Estimates from a network trained on simulations for known or invented materials (not simulated directly):

[ML-r²SCAN with HSE06's shift] amorphous Ge37Sb31Se16Te16 (remark: a learned potential made the glass; this method failed a lab check): predicted Tauc gap = 0.33 eV